The following values are all machine-learning estimates of the named functional's results, rather than calculations or measurements. Some random noise has been added.

In estimated HSE06 hybrid DFT, the binding energy Eb (isolated defects minus complex) for neutral defects associated with Mn_Ge–Ba_Ge in diamond-cubic germanium (#227) is 1.5 eV.
For Ti on Si's site next to interstitial Na in diamond cubic Si (Fd-3m), estimated HSE06 hybrid DFT gives the binding energy for neutral defects (> 0 is attractive) as 0.7 eV.
Turning to Si containing the vanadium interstitial attached to a vacant site bordered by one Mg in substitutional positions, the estimated HSE06 hybrid DFT attachment energy (one extra neutral interstitial joining a neutral cluster, positive if bound) amounts to 2.2 eV.
Estimated HSE06 hybrid DFT binding energy of the complex (energy cost of separating the pair) for neutral defects for Cd(Si)–Mn(Si) in diamond cubic silicon (No. 227): 0.49 eV.
For a system consisting of interstitial Pt bound to the dopant-decorated vacancy Se3V in diamond-cubic germanium (Fd-3m, No. 227), the estimated HSE06 hybrid DFT attachment energy (one extra neutral interstitial joining a neutral cluster, positive if bound) is about 1.6 eV.
In estimated HSE06 hybrid DFT, the binding energy Eb (neutral pair from neutral constituents, positive means attraction) associated with Be on Si's site next to interstitial Ti in diamond cubic Si (Fd-3m) is 2.8 eV.
Estimated HSE06 hybrid DFT predicts the binding energy of the added interstitial for interstitial B held at a vacancy with one B on neighbouring lattice sites in Si (remark: all defects neutral) to be 6.94 eV.
The entry for the (W(i) + W(Si)) complex in Si-I records the estimated HSE06 hybrid DFT binding energy for neutral defects (positive if bound) as about 2.6 eV.
The estimated HSE06 hybrid DFT data give the complex binding energy (neutral pair from neutral constituents, positive = bound) for a Zr–Ta defect pair (Zr$_\text{i}$–Ta$_\text{Ge}$) in zinc-blende GeSi (alloy with ordered site occupancy) as about 1.5 eV.
Estimated HSE06 hybrid DFT puts the binding energy Eb (neutral defects, energy cost of separating the pair) for the Se_Si-Vac_Ge associate in zinc-blende SiGe (ordered arrangement of the alloy atoms) at about 1.91 eV.
In estimated HSE06 hybrid DFT, the association energy (energy released on pairing) for neutral defects associated with the (Ta_i + Pt_Si) complex in zinc-blende Si0.5Ge0.5 (#216, ordered arrangement of the alloy atoms) is 2.3 eV.
The estimated HSE06 hybrid DFT prediction for the total binding energy (neutral cluster relative to all its separate neutral parts, positive if bound) of the Zn3InV complex in diamond-cubic Ge is about 4.01 eV.
If estimated HSE06 hybrid DFT is used for the Ni interstitial added to the vacancy-dopant cluster S4V in diamond-cubic germanium (#227), the resulting interstitial detachment energy (cost of moving the added interstitial far from the cluster, all species neutral) is 1.5 eV.
The estimated HSE06 hybrid DFT E$_b$ for neutral defects (> 0 is attractive) for the F-C pair (F$_\text{i}$–C$_\text{i}$) in zinc-blende SiGe (F-43m, no. 216, ordered alloy) is about 0.9 eV.
For the Pt_i defect attached to a single C2V defect in diamond cubic silicon (Fd-3m), the estimated HSE06 hybrid DFT attachment energy (one extra neutral interstitial joining a neutral cluster, positive if bound) is about 3.92 eV.
